Zr₂IrZn (space group Fm-3m), (111) facet
functional: ML-r²SCAN
surface energy: 1.5 J/m²

BrF₃ (space group Pnma), (001) facet
functional: ML-r2SCAN+rVV10
surface energy: 0.2 J/m²

LaTiSbO₆ (space group P312), (11-22) facet
functional: ML-r²SCAN
surface energy: 1.0 J/m²

Mg₃ZnSc₈O₁₆ (space group P-4m2), (110) facet
functional: ML-r²SCAN
surface energy: 1.3 J/m²

NaPO₃NH₃ (space group P6₃), (11-21) facet
functional: ML-r²SCAN
surface energy: 0.6 J/m²

La₂Si₃AgPd₁₀Pt₅ (space group P4/mmm), (111) facet
functional: ML-r²SCAN
surface energy: 1.5 J/m²

Fe4RuPd3 (space group I4/mmm), (103) surface
functional: ML-r²SCAN
surface energy: 2.0 J/m²

VCrFeGe (space group F-43m), (311) facet
functional: ML-r²SCAN
surface energy: 2.1 J/m²